Machine-learning estimates, not calculations

{"formula": "θ-Al2O3", "sg": "#12", "case": "diffusion of Al-site Ni via Al vacancies, net charge -4", "xc": "ML-predicted r²SCAN", "migration barrier [eV]": 2.31}
{"formula": "WC-type TaN", "sg": "#187", "case": "diffusion of N-site Cu via N vacancies", "xc": "ML-estimated r²SCAN", "migration barrier [eV]": 4.68}
{"formula": "TiN", "sg": "Fm-3m", "case": "Mn migration by the vacancy mechanism, rock-salt, on N's site, paired with a vacancy of N", "xc": "estimated r²SCAN", "migration barrier [eV]": 4.24}
{"formula": "hexagonal BN", "sg": "#194", "case": "diffusion of interstitial Pd, doubly positive", "xc": "ML-predicted r²SCAN", "migration barrier [eV]": 0.4}
{"formula": "hexagonal La2O3", "sg": "#164", "case": "diffusion of interstitial Ta, doubly positive", "xc": "ML-predicted HSE", "migration barrier [eV]": 1.87}
{"formula": "bcc W", "sg": "#229", "case": "diffusion of W-site Sr via W vacancies", "xc": "estimated r²SCAN", "migration barrier [eV]": 2.26}
{"formula": "WS2", "sg": "P63/mmc", "case": "Ge migration by the interstitial mechanism, bulk 2H, charge 0", "xc": "ML-estimated r²SCAN", "migration barrier [eV]": 0.93}
{"formula": "HfO2", "sg": "Pca21", "case": "In migration by the interstitial mechanism, polar orthorhombic, charge +1", "xc": "ML-HSE", "migration barrier [eV]": 1.78}
{"formula": "AlN", "sg": "P63mc", "case": "Cl migration by the vacancy mechanism, wurtzite, on N's site, paired with a vacancy of N, charge +3", "xc": "ML-predicted HSE", "migration barrier [eV]": 4.63}
{"formula": "GeO2", "sg": "P3121", "case": "B migration by the interstitial mechanism, α-quartz, charge +3", "xc": "ML-predicted r²SCAN", "migration barrier [eV]": 0.8}
{"formula": "β-Si3N4", "sg": "#176", "case": "diffusion of interstitial Ge, net charge +4", "xc": "ML-predicted r²SCAN", "migration barrier [eV]": 0.38}
{"formula": "cuprite Cu2O", "sg": "#224", "case": "diffusion of interstitial Ca, doubly positive", "xc": "ML-estimated r²SCAN", "migration barrier [eV]": 0.33}
{"formula": "SnO", "sg": "P4/nmm", "case": "Sb migration by the interstitial mechanism, tetragonal, charge +3", "xc": "ML-estimated r²SCAN", "migration barrier [eV]": 1.13}
{"formula": "zinc-blende ZnS", "sg": "#216", "case": "diffusion of Zn-site Sr via Zn vacancies, doubly negative", "xc": "ML-r²SCAN", "migration barrier [eV]": 1.77}
{"formula": "4H-SiC", "sg": "#186", "case": "diffusion of interstitial Cu, net charge 0", "xc": "ML-predicted r²SCAN", "migration barrier [eV]": 1.23}
{"formula": "diamond-cubic Si", "sg": "#227", "case": "diffusion of interstitial Mg, net charge 0", "xc": "ML-predicted HSE", "migration barrier [eV]": 1.35}
{"formula": "monoclinic ZrO2", "sg": "#14", "case": "diffusion of Zr-site Sb via Zr vacancies, triply negative", "xc": "ML-estimated HSE", "migration barrier [eV]": 2.91}
{"formula": "diamond-cubic Ge", "sg": "#227", "case": "diffusion of Ge-site Mn via Ge vacancies, doubly positive", "xc": "ML-predicted r²SCAN", "migration barrier [eV]": 1.01}
{"formula": "rhombohedral LiTaO3", "sg": "#161", "case": "diffusion of interstitial In, singly positive", "xc": "ML-predicted r²SCAN", "migration barrier [eV]": 1.2}
{"formula": "HfSiO4", "sg": "I41/amd", "case": "Ti migration by the interstitial mechanism, zircon-type, charge +1", "xc": "ML-predicted HSE", "migration barrier [eV]": 0.72}
{"formula": "Ga2O3", "sg": "C2/m", "case": "P migration by the interstitial mechanism, β-phase, charge -1", "xc": "ML-HSE", "migration barrier [eV]": 0.9}
{"formula": "rutile TiO2", "sg": "#136", "case": "diffusion of interstitial H, singly negative", "xc": "estimated HSE", "migration barrier [eV]": 0.72}
{"formula": "ZnO", "sg": "P63mc", "case": "Al migration by the interstitial mechanism, wurtzite, charge +1", "xc": "surrogate r²SCAN", "migration barrier [eV]": 1.19}
{"formula": "fcc Rh", "sg": "#225", "case": "diffusion of Rh-site Cl via Rh vacancies", "xc": "ML-predicted r²SCAN", "migration barrier [eV]": 1.24}